Estimates from a network trained on simulations for possibly hypothetical materials (not first-principles results).

| formula | symmetry | theory | plasma frequency [eV] |
|---|---|---|---|
| Ti$_{8}$VB$_{18}$ (titanium vanadium boride) | R$\bar{3}$m | ML-r2SCAN | 3.70 |